Estimated by a model fitted to DFT

{"compound": "Fd-3m Ti2C(100) on R-3m CuCrO2(1-102)", "method": "ML-estimated r²SCAN+rVV10", "remark": "this method failed a lab check: work of separation", "interfacial work of separation [J m⁻²]": 2.63}
{"compound": "rhombohedral RbLaS₂(0001) covered by orthorhombic MgB₄(100)", "method": "ML-estimated r²SCAN+rVV10", "interfacial work of separation [J m⁻²]": 0.43}
{"compound": "L12 HfIr₃(111) covered by tetragonal TiAl(001)", "method": "ML-estimated r²SCAN+rVV10", "interfacial work of separation [J m⁻²]": 5.59}
{"compound": "trigonal GaPO₄(0001) covered by hexagonal NbSi₂(0001)", "method": "ML-estimated r²SCAN+rVV10", "remark": "this method failed a lab check: work of separation", "interfacial work of separation [J m⁻²]": 2.11}
{"compound": "cubic LaMg₂(100) covered by bcc W(100)", "method": "ML-estimated r²SCAN+rVV10", "interfacial work of separation [J m⁻²]": 3.21}
{"compound": "Zr(0001) on In2O3(0001) (corundum structure)", "method": "ML-estimated r²SCAN+rVV10", "remark": "this method failed a lab check: a work of adhesion's change between two substrates", "interfacial work of separation [J m⁻²]": 3.21}
{"compound": "tetragonal ZrO₂(001) covered by L12 NbIr₃(100)", "method": "ML-estimated r²SCAN+rVV10", "remark": "this method failed a lab check: work of separation", "interfacial work of separation [J m⁻²]": 2.68}
{"compound": "Fm-3m Rb2Te(110) on Pnma SrSnO3(001)", "method": "ML-estimated r²SCAN+rVV10", "interfacial work of separation [J m⁻²]": 0.82}
{"compound": "CsCl-type TbZn(111) covered by C15 ScNi₂(111)", "method": "ML-estimated r²SCAN+rVV10", "interfacial work of separation [J m⁻²]": 3.51}
{"compound": "spinel ZnCr₂O₄(100) covered by cubic CaS(100)", "method": "ML-estimated r²SCAN+rVV10", "interfacial work of separation [J m⁻²]": 1.51}
{"compound": "tetragonal AuI(001) covered by cubic Mo₃Si(100)", "method": "ML-estimated r²SCAN+rVV10", "remark": "this method failed a lab check: work of separation", "interfacial work of separation [J m⁻²]": 1.65}
{"compound": "Pbam Pb3O4(100) on Fm-3m K2PtCl6(110)", "method": "ML-estimated r²SCAN+rVV10", "interfacial work of separation [J m⁻²]": 0.34}
{"compound": "trigonal Sc₂C(0001) covered by hexagonal MoC(10-10)", "method": "ML-estimated r²SCAN+rVV10", "interfacial work of separation [J m⁻²]": 4.91}
{"compound": "cubic MgAl₂O₄(100) covered by tetragonal PbTiO₃(100)", "method": "ML-estimated r²SCAN+rVV10", "interfacial work of separation [J m⁻²]": 2.21}
{"compound": "L12 NbRh₃(100) covered by fcc Ac(111)", "method": "ML-estimated r²SCAN+rVV10", "interfacial work of separation [J m⁻²]": 3.63}
{"compound": "rhombohedral CuAlO₂(01-12) covered by hexagonal TaB₂(10-11)", "method": "ML-estimated r²SCAN+rVV10", "remark": "this method failed a lab check: work of separation", "interfacial work of separation [J m⁻²]": 0.99}
{"compound": "F-43m InAs(110) on Pnma YAlO3(100)", "method": "ML-estimated r²SCAN+rVV10", "interfacial work of separation [J m⁻²]": 0.59}
{"compound": "tetragonal BiOF(001) covered by tetragonal Ba₃In₂O₆(001)", "method": "ML-estimated r²SCAN+rVV10", "interfacial work of separation [J m⁻²]": 0.55}
{"compound": "Im-3m Nb(110) on Pm-3m TmIn3(111)", "method": "ML-estimated r²SCAN+rVV10", "interfacial work of separation [J m⁻²]": 2.92}
{"compound": "Ir(001) coating on CaF₂(110)", "method": "ML-estimated r²SCAN+rVV10", "remark": "this method failed a lab check: a work of adhesion's change between two substrates", "interfacial work of separation [J m⁻²]": 0.65}
{"compound": "cubic ZrIr₃(100) covered by cubic Co₂MnSi(211)", "method": "ML-estimated r²SCAN+rVV10", "interfacial work of separation [J m⁻²]": 4.85}
{"compound": "PbFCl-type CaHBr(001) covered by TaN(10-10) [P-62m]", "method": "ML-estimated r²SCAN+rVV10", "remark": "this method failed a lab check: work of separation", "interfacial work of separation [J m⁻²]": 0.44}
{"compound": "P4/mbm Hf3Si2(100) on Fm-3m Pb(110)", "method": "ML-estimated r²SCAN+rVV10", "interfacial work of separation [J m⁻²]": 2.17}
{"compound": "Pm-3m LuPd(100) on P42/mnm IrO2(110)", "method": "ML-estimated r²SCAN+rVV10", "interfacial work of separation [J m⁻²]": 5.6}